Throughout this document, values are a machine-learned model's estimates of what the named functional would produce, not calculations or measurements. Some random noise has been added.

Our ML-predicted r2SCAN estimate of the dopant segregation energy for one Ni atom in an interstitial position at the interface of Ta (bcc) on Si(110) (remark: an idealized interface) is about -2.2 eV.
The interfacial segregation energy (energy at the preferred interface site, taking the semiconductor interior as zero) obtained with ML-predicted r2SCAN for the Ga-on-Si substitution at the interface between Ta5B6 (relaxed from COD 1511648) and Si(110) (remark: an idealized interface) is -0.96 eV.
For the interface segregation energy (referenced to the dopant inside the semiconductor, negative if the best interface site attracts it) of an interface between alpha-FeSi2 (tetragonal) and Si(001) containing one Ga atom in place of a host Si atom (remark: an idealized interface), ML-predicted r2SCAN yields -1.11 eV.
If ML-predicted r2SCAN is used for CaGe on Si(001) with interstitial Nb at the interface (remark: an idealized interface), the resulting interfacial dopant segregation energy is -1.4 eV.
The ML-predicted r2SCAN number for the segregation energy (final minus initial energy as the dopant leaves the semiconductor interior for the best interface site) of Be at a site normally held by Si at the interface of Si(001) with an overlayer of TiNi2Ga (remark: an idealized interface) is -1.86 eV.
Applied to Bi on Si(001) with As on a host lattice site at the interface (remark: an idealized interface), ML-predicted r2SCAN gives the interface segregation energy (lowest-energy interface site minus semiconductor bulk site) as -0.6 eV.
The ML-predicted r2SCAN value of the segregation energy per atom (most stable interface position minus a position inside the semiconductor) for a single Mo interstitial at the junction of La and Ge(111) (remark: an idealized interface) is -3.9 eV.
Property: segregation energy (energy change on moving the dopant from inside the semiconductor to its most stable interface site); system: an interface between Mo and Si(001) containing one Ni atom in an interstitial position (remark: an idealized interface); ML-predicted r2SCAN value: about -1.8 eV.
